Machine-learning estimates, not calculations

Within ML-r²SCAN, diffusion of interstitial Y in LiTaO$_3$ in R3c (rhombohedral, +3 charge state) is found to have a migration barrier of 2.66 eV. Within ML-r²SCAN, diffusion of interstitial Ti in ZnS in F$\bar{4}$3m (zinc-blende, +4 charge state) is found to have a migration barrier of 1.9 eV. Diffusion of Pt-site Ca via Pt vacancies in Pt in Fm$\bar{3}$m (fcc) was studied in ML-r²SCAN, where its migration barrier equals 1.55 eV. Within ML-r²SCAN, diffusion of interstitial vanadium in SiGe in F$\bar{4}$3m (ordered zinc-blende, +1 charge state) is found to have a migration barrier of 1.11 eV.